Machine-learning estimates for materials that may not exist

[ML-DFT (r2SCAN)] interface between WC and InGaAs2(110): interface energy = 2.49 J/m²
[ML-DFT (r2SCAN)] interface between Lu and 6H-SiC(000-1): interface energy = 0.57 J/m²
[ML-DFT (r2SCAN)] TaGe2 on AlGaAs2(001): interface energy = 1.24 J/m²
[ML-DFT (r2SCAN)] Sc3In on Si(111), with segregated Te: interface energy = -0.58 J/m²
[ML-DFT (r2SCAN)] interface between W and 3C-SiC(001): interface energy = 2.48 J/m²
[ML-DFT (r2SCAN)] interface between HfRu and AlGaAs2(001): interface energy = 1.13 J/m²
[ML-DFT (r2SCAN)] TiNi3 on BP(110): interface energy = 1.64 J/m²
[ML-DFT (r2SCAN)] Ni2B on Si(111), with segregated Pd: interface energy = 0.14 J/m²
[ML-DFT (r2SCAN)] interface between V2Ga5 and Ge(001): interface energy = 1.05 J/m²
[ML-DFT (r2SCAN)] interface between ScNi2 and AlN(10-10): interface energy = 1.61 J/m²
[ML-DFT (r2SCAN)] V3Sn on Si(001), with segregated H: interface energy = 0.64 J/m²
[ML-DFT (r2SCAN)] YSn3 on GaSb(110): interface energy = 0.14 J/m²
[ML-DFT (r2SCAN)] ZrOs on O-terminated diamond(001): interface energy = -5.01 J/m²
[ML-DFT (r2SCAN)] interface between NiBi2 and InGaAs2(110): interface energy = 0.46 J/m²
[ML-DFT (r2SCAN)] TiAl2 on GaP(001): interface energy = 0.72 J/m²
[ML-DFT (r2SCAN)] interface between ZrRu2 and GaP(110): interface energy = 0.19 J/m²
[ML-DFT (r2SCAN)] interface between Ni3Sn4 and c-BN(110): interface energy = 3.71 J/m²
[ML-DFT (r2SCAN)] interface between Sn and α-Ga2O3(0001): interface energy = 0.94 J/m²
[ML-DFT (r2SCAN)] interface between Zr2Ga and AlP(110): interface energy = 0.10 J/m²
[ML-DFT (r2SCAN)] interface between Ti3Pt and Ge(001): interface energy = 0.22 J/m²
[ML-DFT (r2SCAN)] interface between AuIn2 and CdZnTe2(110): interface energy = 0.52 J/m²
[ML-DFT (r2SCAN)] V2C on β-Ga2O3(001): interface energy = 0.78 J/m²
[ML-DFT (r2SCAN)] interface between LaSe and GaN(10-10): interface energy = 0.95 J/m²
[ML-DFT (r2SCAN)] Dy on InAs(001): interface energy = -3.29 J/m²